{"compound": "Sr3Lu4O9", "space_group": "P2/m, #10", "method": "ML-r2SCAN", "electronic band gap at the r2SCAN level without SOC [eV]": 3.50}
{"compound": "HgBe4Te4", "space_group": "R3m, #160", "method": "ML-r2SCAN", "electronic band gap at the r2SCAN level without SOC [eV]": 1.45}
{"compound": "YAgOSe", "space_group": "P4/nmm, #129", "method": "ML-r2SCAN", "electronic band gap at the r2SCAN level without SOC [eV]": 1.46}
{"compound": "Sr5CuGa6S15", "space_group": "Ama2, #40", "method": "ML-r2SCAN", "electronic band gap at the r2SCAN level without SOC [eV]": 0.69}
{"compound": "Cd2ZnSe2Te", "space_group": "Cmc2_1, #36", "method": "ML-r2SCAN", "electronic band gap at the r2SCAN level without SOC [eV]": 1.31}
{"compound": "BaSr3Sn2", "space_group": "Pmc21", "method": "ML-r2SCAN", "electronic band gap at the r2SCAN level without SOC [eV]": 0.44}
{"compound": "LuI5Cl6", "space_group": "P-1", "method": "ML-r2SCAN", "electronic band gap at the r2SCAN level without SOC [eV]": 1.43}
{"compound": "K3Y2LuO6", "space_group": "C2/m, #12", "method": "ML-r2SCAN", "electronic band gap at the r2SCAN level without SOC [eV]": 4.58}
{"compound": "Sr2BeZrS5", "space_group": "Cmc2_1, #36", "method": "ML-r2SCAN", "electronic band gap at the r2SCAN level without SOC [eV]": 1.30}
{"compound": "VGa2Fe2As3O16", "space_group": "P2_1/c, #14", "method": "ML-r2SCAN", "electronic band gap at the r2SCAN level without SOC [eV]": 2.00}
{"compound": "KPPoO5", "space_group": "P2_1/c, #14", "method": "ML-r2SCAN", "electronic band gap at the r2SCAN level without SOC [eV]": 4.09}
{"compound": "KCdBr2Cl", "space_group": "P2_1/m, #11", "method": "ML-r2SCAN", "electronic band gap at the r2SCAN level without SOC [eV]": 3.78}
{"compound": "Sr3CaPa2P6", "space_group": "C2/m, #12", "method": "ML-r2SCAN", "electronic band gap at the r2SCAN level without SOC [eV]": 1.06}
{"compound": "Cs2SnAs2", "space_group": "Ibam, #72", "method": "ML-r2SCAN", "electronic band gap at the r2SCAN level without SOC [eV]": 1.41}
{"compound": "Ba2Na6V3AsO11", "space_group": "P-1, #2", "method": "ML-r2SCAN", "electronic band gap at the r2SCAN level without SOC [eV]": 2.14}
{"compound": "CdGa4P4S", "space_group": "R3m, #160", "method": "ML-r2SCAN", "electronic band gap at the r2SCAN level without SOC [eV]": 1.95}